These calculated values have been blurred a little, so none is exact

formula & space group & system & theory & remark & binding energy (positive if they attract) (between neutral defects) [eV] \\
\hline
wurtzite ZnO & P63mc & Li on Zn's site next to a vacancy of Zn & approximate hybrid DFT (HSE06) & a level of Li_Zn(0) may be missing; Li_Zn probably holds its hole too weakly here & 0.59 \\